{"compound": "Ca3Al2As4 (calcium aluminum arsenide)", "space_group": "C2/c", "system": "(1 1 1) face, from the bulk band edges", "method": "ML-r²SCAN+rVV10", "ionization potential [eV]": 3.88}
{"compound": "Sr2ZnNP (0 1 0) surface", "space_group": "Cmc21", "system": "from the bulk band edges", "method": "ML-r²SCAN+rVV10", "ionization potential [eV]": 2.59}
{"compound": "Y2Hf2O7 (yttrium hafnium oxide)", "space_group": "Fd-3m", "system": "(1 0 0) face, from the bulk band edges", "method": "ML-HSE06 hybrid DFT", "ionization potential [eV]": 5.70}
{"compound": "ordered Sn0.875Ge0.125O2 (0 1 0) surface", "space_group": "Immm", "system": "from the bulk band edges", "method": "ML-r2SCAN meta-GGA", "ionization potential [eV]": 8.21}
{"compound": "Sr(ScF4)2 (1 1 -1) surface", "space_group": "C2/m", "system": "from the bulk band edges", "method": "ML-r2SCAN meta-GGA", "ionization potential [eV]": 9.46}
{"compound": "AgCd2AlTe4 (silver cadmium aluminum telluride)", "space_group": "I-42m", "system": "(0 0 1) face, from the bulk band edges", "method": "ML-r²SCAN+rVV10", "ionization potential [eV]": 5.27}
{"compound": "Y4Ga3SbO12", "space_group": "P31m", "system": "(10-10) surface, from the bulk band edges", "method": "ML-r2SCAN meta-GGA", "ionization potential [eV]": 4.91}
{"compound": "IrSi3P3 (1 0 2) surface", "space_group": "P21", "system": "from the bulk band edges", "method": "ML-r2SCAN meta-GGA", "ionization potential [eV]": 5.69}
{"compound": "Cu6GeMoS8 (11-22) surface", "space_group": "P63mc", "system": "from the bulk band edges", "method": "ML-r2SCAN meta-GGA", "ionization potential [eV]": 5.27}
{"compound": "NaLiCdO2 (sodium lithium cadmium oxide)", "space_group": "P3m1", "system": "(11-20) face, from the bulk band edges", "method": "ML-HSE06 hybrid DFT", "ionization potential [eV]": 5.32}
{"compound": "MgV2O6 (magnesium vanadium oxide)", "space_group": "C2/m", "system": "(0 1 0) face, from the bulk band edges", "method": "ML-r2SCAN meta-GGA", "ionization potential [eV]": 7.73}
{"compound": "Li2Ca2NdYF12", "space_group": "R-3", "system": "(11-20) surface, from the bulk band edges", "method": "ML-HSE06 hybrid DFT", "remark": "4f levels left out", "ionization potential [eV]": 9.95}
{"compound": "NaRhO2(SO4)·3H2O", "space_group": "P21", "system": "(001) surface, from the bulk band edges", "method": "ML-HSE06 hybrid DFT", "ionization potential [eV]": 7.63}
{"compound": "Cd6Cu4MoO13 (cadmium copper molybdenum oxide)", "space_group": "P-1", "system": "(1 -1 0) face, from the bulk band edges", "method": "ML-r²SCAN+U", "ionization potential [eV]": 5.56}
{"compound": "Sr2SiSe4", "space_group": "Pnma", "system": "(010) surface, from the bulk band edges", "method": "ML-r²SCAN+rVV10", "ionization potential [eV]": 5.47}
{"compound": "Ta2Se9", "space_group": "P-1", "system": "(01-1) surface, from the bulk band edges", "method": "ML-r²SCAN+rVV10", "ionization potential [eV]": 5.04}
{"compound": "NaDyNiWO6", "space_group": "P21", "system": "(102) surface, from the bulk band edges", "method": "ML-HSE06 hybrid DFT", "remark": "4f levels left out", "ionization potential [eV]": 7.32}
{"compound": "SrMnAsF", "space_group": "P4/nmm", "system": "(100) surface, from the bulk band edges", "method": "ML-HSE06 hybrid DFT", "ionization potential [eV]": 3.89}
{"compound": "AlPo (10-10) surface", "space_group": "P63/mmc", "system": "from the bulk band edges", "method": "ML-r²SCAN+rVV10", "ionization potential [eV]": 4.71}
{"compound": "Na2W3S4", "space_group": "R-3", "system": "(20-25) surface, from the bulk band edges", "method": "ML-r2SCAN meta-GGA", "ionization potential [eV]": 4.21}
{"compound": "ZnMo2O4 (zinc molybdenum oxide)", "space_group": "Fd-3m", "system": "(3 1 1) face, from the bulk band edges", "method": "ML-HSE06 hybrid DFT", "ionization potential [eV]": 4.78}
{"compound": "Sr3SiN3", "space_group": "R-3", "system": "(0001) surface, from the bulk band edges", "method": "ML-r2SCAN meta-GGA", "ionization potential [eV]": 2.39}
{"compound": "CuWO4", "space_group": "P-1", "system": "(101) surface, from the bulk band edges", "method": "ML-r2SCAN meta-GGA", "ionization potential [eV]": 7.22}
{"compound": "Li4Zr3O8 (lithium zirconium oxide)", "space_group": "P2/c", "system": "(1 0 0) face, from the bulk band edges", "method": "ML-HSE06 hybrid DFT", "ionization potential [eV]": 6.76}
{"compound": "Mg6Ge2Si", "space_group": "Immm", "system": "(130) surface, from the bulk band edges", "method": "ML-r2SCAN meta-GGA", "ionization potential [eV]": 3.48}
{"compound": "MnSe2O5", "space_group": "C2/c", "system": "(11-1) surface, from the bulk band edges", "method": "ML-r²SCAN+U", "ionization potential [eV]": 5.36}
{"compound": "LiCr3O8", "space_group": "C2/m", "system": "(112) surface, from the bulk band edges", "method": "ML-r²SCAN+U", "ionization potential [eV]": 7.83}
{"compound": "LiGd2OsO6", "space_group": "P21/c", "system": "(011) surface, from the bulk band edges", "method": "ML-r2SCAN meta-GGA", "ionization potential [eV]": 3.77}
{"compound": "Hf2(Y2O4)(SeO3)2·4H2O (0 1 0) surface", "space_group": "P-1", "system": "from the bulk band edges", "method": "ML-HSE06 hybrid DFT", "ionization potential [eV]": 7.28}
{"compound": "RbNdTe2 (rubidium neodymium telluride)", "space_group": "R-3m", "system": "(10-11) face, from the bulk band edges", "method": "ML-HSE06 hybrid DFT", "remark": "4f levels left out", "ionization potential [eV]": 4.48}
{"compound": "Cs2Li2GeO4 (0 1 1) surface", "space_group": "P-1", "system": "from the bulk band edges", "method": "ML-HSE06 hybrid DFT", "ionization potential [eV]": 4.34}
{"compound": "Pr3NbO4Cl6", "space_group": "P63/m", "system": "(10-12) surface, from the bulk band edges", "method": "ML-r2SCAN meta-GGA", "remark": "4f levels left out", "ionization potential [eV]": 8.13}